Surrogate-model predictions

With ML-hybrid DFT (HSE06), we obtain for the (Mg_Si–Hf_Si) defect complex in 4H-SiC a binding energy (positive if they attract) (between neutral defects) of 0.08 eV.
Calculations on the (F_i–Te_O) defect complex in rutile TiO2 [P42/mnm, tetragonal] with ML-predicted hybrid DFT (HSE06) yield a binding energy (positive if they attract) (Te_O(+2) + F_i(-1) → Te_O–F_i(+1)) of 0.75 eV.
Calculations on the (Ni_i–Co_i) defect complex in wurtzite AlN with estimated hybrid DFT (HSE06) yield a binding energy (positive if they attract) (between neutral defects) of 0.55 eV.
With ML-estimated hybrid DFT (HSE06), we obtain for the (K_i–Cd_Be) defect complex in wurtzite BeO [P63mc, hexagonal] a binding energy (positive if they attract) (Fermi level at the valence band's top) of -0.54 eV.
Calculations on the (Li_i–Ga_i) defect complex in α-GaN with ML-predicted hybrid DFT (HSE06) yield a binding energy (positive if they attract) (Fermi level at mid-gap) of -0.9 eV.
Calculations on the (Si_Hf–Sc_Hf) defect complex in polar orthorhombic HfO2 [Pca21, orthorhombic] with ML-hybrid DFT (HSE06) yield a binding energy (positive if they attract) (Sc_Hf(-1) + Si_Hf(0) → Sc_Hf–Si_Hf(-1)) of 0.19 eV.
Calculations on C on O's site next to Cd on Ga's site in β-Ga2O3 [C2/m] with ML-estimated hybrid DFT (HSE06) yield a binding energy (positive if they attract) (C_O(0) + Cd_Ga(-1) → C_O–Cd_Ga(-1)) of -0.33 eV.
With ML-predicted hybrid DFT (HSE06), we obtain for the (C_i–Mg_Si) defect complex in Si-I a binding energy (positive if they attract) (Mg_Si(-1) + C_i(0) → Mg_Si–C_i(-1)) of 1.64 eV.
With estimated hybrid DFT (HSE06), we obtain for the (Sr_Mg–Li_Mg) defect complex in MgO [Fm-3m, cubic] a binding energy (positive if they attract) (Li_Mg(0) + Sr_Mg(+1) → Li_Mg–Sr_Mg(+1)) of 0.89 eV.
With estimated hybrid DFT (HSE06), we obtain for Ge on Si's site next to Na on Si's site in alpha-quartz SiO2 [P3221] a binding energy (positive if they attract) (Ge_Si(0) + Na_Si(0) → Ge_Si–Na_Si(0)) of 0.54 eV.
With estimated hybrid DFT (HSE06), we obtain for the (N_O–Cu_Hf) defect complex in ordered Hf0.5Zr0.5O2 [Pc, monoclinic] (ordered alloy) a binding energy (positive if they attract) (Fermi level at the host's own trapped hole's level) of 2.38 eV.
With surrogate hybrid DFT (HSE06), we obtain for As on Ge's site next to interstitial Cu in zinc-blende SiGe [F-43m] (an ordered alloy) a binding energy (positive if they attract) (As_Ge(+1) + Cu_i(-1) → As_Ge–Cu_i(0)) of 0.63 eV.
With ML-hybrid DFT (HSE06), we obtain for Li on Zn's site next to Si on In's site in InGaZnO4 [P2/m] (an ordered alloy) a binding energy (positive if they attract) (Fermi level at mid-gap) of 0.46 eV.
With ML-predicted hybrid DFT (HSE06), we obtain for the (Zr_Zn–Hf_Zn) defect complex in wurtzite ZnO [P63mc, hexagonal] a binding energy (positive if they attract) (Fermi level at the valence band's top) of -1.67 eV.
With estimated hybrid DFT (HSE06), we obtain for the (K_i–Ga_In) defect complex in bixbyite In2O3 [Ia-3, cubic] a binding energy (positive if they attract) (Fermi level at the conduction band's bottom) of 0.26 eV.
With ML-estimated hybrid DFT (HSE06), we obtain for the (Sn_Al–F_O) defect complex in α-Al2O3 [R-3c, rhombohedral] a binding energy (positive if they attract) (F_O(-1) + Sn_Al(-1) + 2 e⁻ → F_O–Sn_Al(-4)) of 2.16 eV.